Machine-learning estimates, not calculations

Within estimated r2SCAN, Br_int, q = -1 in ZnSe (zinc-blende) is found to have a hopping barrier for long-range diffusion of 0.78 eV. Interstitial Sn with charge 0 in LiTaO3 (R3c) (rhombohedral) was studied in ML-estimated HSE06, where its activation energy for migration equals 0.87 eV. The +3 state of mobile interstitial Co in CdTe (F-43m) (zinc-blende) was studied in ML-r2SCAN, where its migration energy equals 0.73 eV. Within estimated r2SCAN, sulfur migration by the vacancy mechanism in ZrO2 (P42/nmc) (tetragonal, on O's site, paired with a vacancy of O, charge +2) is found to have a kinetic barrier to long-range diffusion of 1.55 eV. Within ML-estimated r2SCAN, Ta_int [+2] in 3C-SiC is found to have a migration enthalpy of 1.83 eV.